Estimated by a model fitted to DFT

| Formula | Symmetry | System | Functional | Remark | Result |
|---|---|---|---|---|---|
| rutile titanium dioxide | - | Ga_Ti–Si_Ti center | surrogate HSE06 | shallow levels aren't counted | transition level above valence band (0/-1) 0.46 eV |
| zircon (ZrSiO4) | - | Ga_O–Ga_Zr center | surrogate HSE06 | shallow levels aren't counted | transition level above valence band (-1/-2) 4.14 eV |
| zinc-blende GaAs | F-43m | Fe on Ga's site next to interstitial Ga | ML-estimated HSE06 | shallow levels aren't counted | transition level above valence band (+2/0) 0.86 eV |
| alpha-alumina | R-3c | Ga_Al–Te_O center | ML-predicted HSE06 | shallow levels aren't counted | transition level above valence band (+3/+2) 0.75 eV |
| B1 magnesium oxide | - | Sc_Mg–Y_Mg center | ML-predicted HSE06 | shallow levels aren't counted | transition level above valence band (+2/+1) 5.63 eV |
| rhombohedral lanthanum aluminate | - | Lu_La–Y_La center | ML-HSE06 | shallow levels aren't counted | transition level above valence band (+1/0) 0.18 eV |
| CuAu-I ordered InGaAs2 | P-4m2 | Mn on In's site next to Mo on Ga's site, an ordered alloy | surrogate HSE06 | shallow levels aren't counted | transition level above valence band (0/-1) 0.56 eV |
| wurtzite GaN | P63mc | Sc on Ga's site next to Te on N's site | surrogate HSE06 | shallow levels aren't counted | transition level above valence band (+2/+1) 0.31 eV |